Estimated by a model fitted to DFT

{"compound": "film of PtSn(10-11) on LaH2(110)", "method": "ML-predicted r²SCAN+rVV10", "interfacial work of separation [J m⁻²]": 2.29}
{"compound": "film of Zr5Al3C(10-10) on Rh(100)", "method": "ML-predicted r²SCAN+rVV10", "interfacial work of separation [J m⁻²]": 5.51}